Rough figures, taken from calculations and perturbed at random.

The short answer is that the approximate HSE06 with spin–orbit coupling conduction band offset E_c(ZnS0.0625Se0.9375) − E_c(Cd0.125Mg0.875S) for the CdMgS (Cd content 12.5%)/ZnSSe (Se content 93.75%) heterojunction, coherently strained to (001)-oriented GaAs is -0.2 eV.
Method: approximate r2SCAN+rVV10; property: work of separation W_sep; structure: tetragonal CdZnTe2(100) [zincblende (110)] with a tetragonal ZnSnP2(110) overlayer; value: 0.29 J m⁻².
Result for the F–vacancy complex (F_O–V_O) in quartz (silicon dioxide) (P3221, #154), approximate HSE06 level, binding energy of the complex for (F_O-V_O)• from F_O• + V_O× (isolated defects minus complex): 0.78 eV.
Next is the C–Ga complex (C_Si–Ga_Si) in α-quartz silicon dioxide (remark: some electrons of C_Si(-2) may be the host's own; the host may rearrange around C_Si(-2)), where approximate HSE06 puts the binding energy of the complex for n-type limit, E_F = E_c (isolated defects minus complex) at about -0.17 eV.
For MgCl2 on SnS2, the conduction band offset E_c(MgCl2) − E_c(SnS2) expected from approximate r2SCAN+rVV10 with HSE06 band edges is 2.9 eV.
[approximate r2SCAN+rVV10] The work of separation W_sep for the interface between Zn(0001) and zinc blende-type BP(110) (remark: this method failed its lab check) is 0.94 J m⁻².
For Bi2Te3 on GeH (remark: this method failed a lab check: barrier for holes), the valence band offset E_v(GeH) − E_v(Bi2Te3) expected from approximate r2SCAN+rVV10 with HSE06 band edges is 0.4 eV.
With approximate HSE06, the segregation energy E_seg from the In0.5Ga0.5As interior for Zn replacing Ga or In at the interface of In0.5Ga0.5As grown on InP(001) (at a coverage of 1.43 × 10¹⁴ atoms cm⁻²) is about 0.0 eV.
Note on Sn on In's site next to W on In's site in InGaZnO4 (P2/m, an ordered alloy): binding energy of the complex for neutral pair from neutral constituents (isolated defects minus complex) with approximate HSE06 is about -0.5 eV.
With exchange and correlation described by approximate HSE06, the metastable (0/-) CTL above the VBM for the Ga–H complex (Ga_Al–H_i) in alpha-aluminum oxide is about 4.3 eV.
Here the valence band offset E_v(KH) − E_v(WSe2) for rock-salt KH(100) on hexagonal WSe2(0001) is given by approximate r2SCAN+rVV10 with HSE06 band edges as 0.55 eV.
For the Ga–Sc complex (Ga_Al–Sc_Al) in wurtzite aluminum nitride (remark: at or just beyond a band edge in HSE06), the (0/-) CTL above the VBM expected from approximate PBE0 is 6.4 eV.
With approximate PBE0, the (4+/3+) CTL above the VBM for C on O's site next to interstitial F in monoclinic HfO2 (P21/c) (remark: C_O–F_i(+4) can rearrange into a lower defect; C_O–F_i(+3) can rearrange into a lower defect; C_O–F_i can rearrange into a lower defect) is about 2.36 eV.
With exchange and correlation described by approximate r2SCAN, the binding energy of the complex for (N_O-V_Sc)′′′′ from N_O′ + V_Sc′′′ (isolated defects minus complex) for the N–vacancy complex (N_O–V_Sc) in bixbyite scandia is -1.42 eV.
